Formula; Space group; System; Theory; Remark; Result
SiAu3; C2/m; -; ML-DFT-r2SCAN; -; imaginary part of the dielectric constant due to interband transitions at 1.5 eV 32.8
hexagonal W-Rh compound WRh3; P63/mmc; -; ML-DFT-r2SCAN; -; universal anisotropy index A^U 0.093
TiTaSeO6; P42nm; -; ML-r²SCAN+U; -; formation energy with SOC -2.42 eV per atom
monoclinic yttrium indium oxide (YInO3); C2/c; -; ML-r²SCAN shifted to the HSE06 gap; -; refractive index at 589 nm 1.97
orthorhombic ZnSnAsP; I212121; C substituting for As (C_As), in the growth that favours it most; ML-r²SCAN+rVV10 with HSE06 band edges; further charges may be stable; ΔEf(q = 0) with the Fermi energy at the VBM 2.84 eV
Mg2Mo3O8; P63mc; -; ML-DFT-HSE06; -; volume per atom 11.1 Å³ per atom
monoclinic vanadium antimonide (V7Sb12); C2/m; -; ML-r²SCAN+rVV10; -; cohesive energy (E_coh) 3.75 eV per atom
cubic francium niobium nitride (FrNbN2); Fd-3m; -; ML-DD-r²SCANH with spin-orbit coupling; -; minimum direct energy gap less the fundamental gap with the dielectric-dependent hybrid DD-r²SCANH 0.000 eV